Compound; Space group; Case; Theory; Remark; Result
Ra3ScBi3; P21/c; -; ML-r2SCAN+rVV10; -; conduction-band effective mass 1.70 m_e
Ir (iridium); Fm-3m, No. 225; dilute limit of Se doping; ML-r2SCAN; -; E_sol relative to the pure solute element 2.83 eV
(112)-oriented Rh8Ir surface; I4/mmm, No. 139; -; ML-r2SCAN; -; work function φ 5.03 eV
Fe3Pt on β-Ga2O3(100); -; -; ML-r2SCAN; -; specific interfacial energy 2.44 J m-2
YGe3N5; P-6m2, No. 187; -; ML-r2SCAN; -; shear modulus μ 76 GPa
Ti3S4; I-4m2, No. 119; -; ML-r2SCAN; -; room-temperature resistivity 82 μΩ·cm
β-Al1.25In0.5Ga0.25O3/β-Al0.5Ga1.5O3 on β-Al0.25Ga1.75O3(010); -; -; an ML model of a dielectric-dependent hybrid + spin-orbit coupling; this method failed a lab check; conduction band step from β-Al1.25In0.5Ga0.25O3 to β-Al0.5Ga1.5O3 0.12 eV
Na2CuCl4; C2/m, No. 12; -; ML-r2SCAN+U; -; formation enthalpy -1.49 eV per atom
GaSb0.625As0.375/Al0.5625Ga0.4375As0.6875Sb0.3125 heterojunction, pseudomorphic on InAs(001); -; -; ML-HSE06 + spin-orbit coupling; this method failed a lab check; valence band step from Al0.5625Ga0.4375As0.6875Sb0.3125 to GaAs0.375Sb0.625 0.32 eV
(113)-oriented Ag5ZnIn surface; P4/mmm, No. 123; -; ML-r2SCAN; -; work function φ 4.30 eV
Ca(001)/Ta2Si(112); -; -; ML-r2SCAN+rVV10; this method failed a lab check; work of separation (WoS) 2.03 J m-2
MnBeSeO; Cc, No. 9; carriers: holes; ML-HSE06 with spin-orbit coupling where it matters, averaged at 300 K, over all directions; -; ⟨mh*⟩ (HSE06) 1.10 m_e
Mn2Co3Bi4Sb4Rh3; P21/m, No. 11; -; ML-PBEsol; -; formation enthalpy -0.11 eV per atom
Dy3Co7B2; P63/mmc; -; ML-r2SCAN; -; shear modulus μ 66 GPa
Pb3Ge2O8; R-3m, No. 166; -; ML-HSEsol; -; formation enthalpy -1.34 eV per atom
interface between Mo3Os and SiGe(110); -; -; ML-r2SCAN; -; specific interfacial energy 0.89 J m-2
Cs2O (cesium oxide); R-3m, No. 166; -; ML-r2SCAN+rVV10; -; bulk modulus B 15.3 GPa
Rb2As2Rh6S13; R3m, No. 160; -; ML-r2SCAN; -; effective mass of holes 3.7 m_e
Al3Sc(111)/N-terminated MoN(11−20); -; -; ML-r2SCAN+rVV10; this method failed a lab check; work of separation (WoS) 2.36 J m-2
B0.8Ba0.2O1.4 gate dielectric on single-layer WSe2; -; -; ML-r2SCAN with hybrid band edges; "a learned potential made the glass; this method failed a lab check"; conduction band step from WSe2 to B0.8Ba0.2O1.4 2.59 eV
Rb3La3Te2O12; Ia-3d, No. 230; temperature: 300; ML-r2SCAN; -; average lattice thermal conductivity κL at 300 K without isotope scattering (Boltzmann transport equation, r2SCAN) 2.80 W/mK
hexagonal Pd2Si(0001) on a cubic InP(111)B substrate; -; -; ML-r2SCAN+rVV10 with HSE06 band edges; this method failed a lab check; electron Schottky barrier 0.50 eV
amorphous Zr59Ni34Ti7 (at.%); -; -; ML-r2SCAN; a learned potential made the glass; density ρ 7.03 g/cm3
crystalline MoTaN2 gate on Al2O3; -; -; ML-r2SCAN; a learned potential made the glass; W_sep (unrelaxed) 1.25 J m-2